Estimated by a model fitted to DFT

Calculations on YAg(100) [Pm-3m] on top of Cr3C2(001) [Pnma] with surrogate r²SCAN+rVV10 yield an interface separation energy of 3.5 J m⁻². Calculations on the Ti(0001)/RuO2(100) interface with surrogate r²SCAN+rVV10 (remark: this method has passed no lab check, and failed one on pairs that react) yield a work of interfacial separation per unit area of 7.75 J m⁻². Calculations on AgInSe2(110) [I-42d] on top of GeO2(01-11) [P3_121] with surrogate r²SCAN+rVV10 yield an interface separation energy of 1.19 J m⁻². Calculations on I41/amd Mo2N(101) on P63/mmc V2AlC(0001) with surrogate r²SCAN+rVV10 yield an interface separation energy of 5.09 J m⁻². With surrogate r²SCAN+rVV10, we obtain for P63/mmc ScAl3C3(0001) on P21/c SrBiO3(011) an interface separation energy of 3.24 J m⁻². With surrogate r²SCAN+rVV10, we obtain for W(110) [Im-3m] on top of NdGa2(0001) [P6/mmm] an interface separation energy of 3.6 J m⁻². Calculations on Sc3InN(110) [Pm-3m] on top of Al(111) [Fm-3m] with surrogate r²SCAN+rVV10 yield an interface separation energy of 1.86 J m⁻². Calculations on Pm-3m PdCu3(100) on P-3m1 PtS2(0001) with surrogate r²SCAN+rVV10 (remark: this method failed a lab check: work of separation) yield an interface separation energy of 1.58 J m⁻². Calculations on Sn(100) on KBr(110) (rock salt structure) with surrogate r²SCAN+rVV10 (remark: this method failed a lab check: a work of adhesion's change between two substrates) yield a work of interfacial separation per unit area of 0.31 J m⁻². With surrogate r²SCAN+rVV10, we obtain for the AgMg(110)/Al-terminated Nb2AlC(0001) interface (remark: this method has passed no lab check, and failed one on pairs that react) a work of interfacial separation per unit area of 2.45 J m⁻². Calculations on YZn(110) [Pm-3m] on top of ThIr5(11-21) [P6/mmm] with surrogate r²SCAN+rVV10 yield an interface separation energy of 4.04 J m⁻². Calculations on FeCo(110) [Pm-3m] on top of RbSmSe2(10-14) [R-3m] with surrogate r²SCAN+rVV10 (remark: this method failed a lab check: work of separation) yield an interface separation energy of 1.38 J m⁻². With surrogate r²SCAN+rVV10, we obtain for YPd3(110) [Pm-3m] on top of PbTiO3(100) [P4mm] (remark: this method failed a lab check: work of separation) an interface separation energy of 1.99 J m⁻². Calculations on the CuZn(110)/Nb2O5(110) interface with surrogate r²SCAN+rVV10 (remark: this method failed a lab check: a work of adhesion's change between two substrates) yield a work of interfacial separation per unit area of 0.88 J m⁻². With surrogate r²SCAN+rVV10, we obtain for P-6m2 WN(0001) on Fd-3m Ca2Ta2O7(110) (remark: this method failed a lab check: work of separation) an interface separation energy of 1.33 J m⁻². Calculations on BaBiO3(111) [C2/m] on top of LiI(110) [Fm-3m] with surrogate r²SCAN+rVV10 yield an interface separation energy of 0.74 J m⁻². With surrogate r²SCAN+rVV10, we obtain for Hf3Si2(100) [P4/mbm] on top of AlF3(10-14) [R-3c] (remark: this method failed a lab check: work of separation) an interface separation energy of 1.23 J m⁻². With surrogate r²SCAN+rVV10, we obtain for Cu3Au(100) [Pm-3m] on top of ThOTe(001) [P4/nmm] (remark: this method failed a lab check: work of separation) an interface separation energy of 1.11 J m⁻². Calculations on Cu(100) [Fm-3m] on top of SrPd5(10-10) [P6/mmm] with surrogate r²SCAN+rVV10 yield an interface separation energy of 3.36 J m⁻². Calculations on SrTl(111) [Pm-3m] on top of AuSn4(001) [Ccce] with surrogate r²SCAN+rVV10 yield an interface separation energy of 1.45 J m⁻². With surrogate r²SCAN+rVV10, we obtain for P63/mmc Co(10-10) on P-62m Pt2Ge(11-21) an interface separation energy of 3.24 J m⁻². With surrogate r²SCAN+rVV10, we obtain for Imm2 Cu2GeTe3(121) on P63/mmc Nb2GaC(0001) an interface separation energy of 3.08 J m⁻². With surrogate r²SCAN+rVV10, we obtain for TaC(100) [Fm-3m] on top of Y2BiO2(001) [I4/mmm] an interface separation energy of 2.05 J m⁻². With surrogate r²SCAN+rVV10, we obtain for ScSi(010) [Cmcm] on top of K2PtCl4(111) [P4/mmm] (remark: this method failed a lab check: work of separation) an interface separation energy of 1.89 J m⁻². Calculations on I4/mcm Mo2B(211) on P63/mmc PdTe(0001) with surrogate r²SCAN+rVV10 yield an interface separation energy of 3.36 J m⁻². With surrogate r²SCAN+rVV10, we obtain for Cmcm BaPd(010) on P4/nmm LaOF(100) (remark: this method failed a lab check: work of separation) an interface separation energy of 0.57 J m⁻². With surrogate r²SCAN+rVV10, we obtain for Zr5Si3(10-10) [P6_3/mcm] on top of BaAu2P4(001) [Fddd] (remark: this method failed a lab check: work of separation) an interface separation energy of 3.07 J m⁻². With surrogate r²SCAN+rVV10, we obtain for Cu(111) [Fm-3m] on top of V(111) [Im-3m] an interface separation energy of 3.83 J m⁻². Calculations on NiAl(110) [Pm-3m] on top of FeP2(101) [Pnnm] with surrogate r²SCAN+rVV10 (remark: this method failed a lab check: work of separation) yield an interface separation energy of 3.13 J m⁻². Calculations on I4/mmm NbPd3(001) on I41/amd YSi2(001) with surrogate r²SCAN+rVV10 yield an interface separation energy of 4.96 J m⁻². Calculations on Nb3Sn(100) [Pm-3n] on top of Ti3AlC(100) [Pm-3m] with surrogate r²SCAN+rVV10 yield an interface separation energy of 3.26 J m⁻². Calculations on the Rh(001)/Ni2Si(100) interface with surrogate r²SCAN+rVV10 (remark: this method has passed no lab check, and failed one on pairs that react) yield a work of interfacial separation per unit area of 4.39 J m⁻².